Estimated by a model fitted to DFT

Compound	Symmetry	Case	Functional	Result
C	Fd-3m	Be on interstitial sites, q = 0, diamond-cubic	estimated r2SCAN	energy barrier for diffusion (excluding formation) 2.21 eV
In2O3	-	Cu_In + V_In complex, q = -5, bixbyite	ML-estimated r2SCAN	migration barrier 1.88 eV
monoclinic HfO2	-	Te_O bound to a nearest-neighbour O vacancy, q = +2	estimated r2SCAN	activation energy for migration 2.95 eV
anatase TiO2	-	+3 state of interstitial Cu	estimated r2SCAN	activation energy for migration 0.97 eV
Ge	-	substitutional Ni on the Ge sublattice diffusing with a Ge vacancy, q = +1, diamond-cubic	surrogate HSE06	hopping barrier for long-range diffusion 0.87 eV
Si	Fd-3m	Cd migration by the interstitial mechanism, diamond-cubic, charge +2	ML-predicted r2SCAN	activation energy for migration 0.48 eV
BAs	F-43m	Mo_B-V_B pair carrying total charge -2, zinc-blende	ML-HSE06	migration energy 3.78 eV
NiSi2	Fm-3m	Sc_Ni bound to a nearest-neighbour Ni vacancy, fluorite-type	surrogate r2SCAN	long-range migration barrier 3.36 eV
MgO	Fm-3m	interstitial tin diffusion, rock-salt, charge 0	ML-estimated HSE06	diffusion barrier 0.6 eV